## ZnInAsSe (space group Pmn21), carriers: holes
ML-HSE06 with spin-orbit coupling where it matters, averaged at 300 K, over all directions results
direction-averaged hole mass from HSE06: 0.38 m₀

## hexagonal Ru2Ba5O10 (space group P6_3/mmc, no. 194)
ML-r2SCAN results
hole effective mass: 12.1 m₀

## orthorhombic CaSr3B8O16 (space group Pba2, no. 32)
ML-r2SCAN results
hole effective mass: 9.8 m₀

## triclinic Zr15PbO32 (space group P1, no. 1)
ML-r2SCAN results
hole effective mass: 5.4 m₀

## Ni4Sn3O9(OH)2 (space group Ama2)
ML-r2SCAN results
hole effective mass: 5.4 m₀

## triclinic ScGd2Rb3O6 (space group P-1, no. 2)
ML-r²SCAN+rVV10 results
hole effective mass: 4.5 m₀

## monoclinic AuHgCs2Cl6 (space group P2_1, no. 4)
ML-r²SCAN+rVV10 results
hole effective mass: 1.76 m₀

## monoclinic IrAgK2Cl6 (space group Pc, no. 7)
ML-r²SCAN+rVV10 results
hole effective mass: 2.97 m₀

## monoclinic Sr2K3IO6 (space group Pc, no. 7)
ML-r2SCAN results
hole effective mass: 7.4 m₀

## Rb2Ga4SiSb2Se5 (space group R-3c)
ML-r²SCAN+rVV10 results
hole effective mass: 0.61 m₀

## rhombohedral TiSr2GeO6 (space group R-3c, no. 167)
ML-r2SCAN results
hole effective mass: 1.84 m₀

## triclinic NpTl2RbO4 (space group P-1, no. 2)
ML-r2SCAN results
hole effective mass: 2.55 m₀

## monoclinic WLi2F6 (space group Pc, no. 7)
ML-r²SCAN+U results
hole effective mass: 18.1 m₀

## monoclinic Cr2Al30SiN34 (space group C2, no. 5)
ML-r2SCAN results
hole effective mass: 7.4 m₀

## monoclinic Tb2Te3 (space group Cc, no. 9), carriers: holes
ML-HSE06 with spin-orbit coupling where it matters, averaged at 300 K, over all directions results
direction-averaged hole mass from HSE06: 0.38 m₀

## KSeCN·2H2O (space group C2/c)
ML-r²SCAN+rVV10 results
hole effective mass: 3.7 m₀

## MnGeSeTe (space group Pmn21)
ML-r²SCAN, averaged at 300 K, over all directions results
average hole effective mass: 0.51 m₀

## orthorhombic AgYBaTe3 (space group Cmcm, no. 63)
ML-r²SCAN+rVV10 results
hole effective mass: 0.44 m₀

## rhombohedral Ga3YSe4 (space group R-3m, no. 166)
ML-r²SCAN+rVV10 results
hole effective mass: 0.298 m₀

## monoclinic FeLi2F5 (space group C2/c, no. 15)
ML-r²SCAN+U results
hole effective mass: 19.4 m₀

## monoclinic V2Cu2CaO8 (space group Pm, no. 6)
ML-r²SCAN+U results
hole effective mass: 7.6 m₀

## triclinic Pd2InTlZr3Se3S4 (space group P-1, no. 2)
ML-r2SCAN results
hole effective mass: 0.77 m₀

## tetragonal V2EuCsO7 (space group P4/mmm, no. 123)
ML-r2SCAN results
hole effective mass: 6.9 m₀

## orthorhombic TiCa2O4 (space group Pnma, no. 62)
ML-r2SCAN results
hole effective mass: 3.9 m₀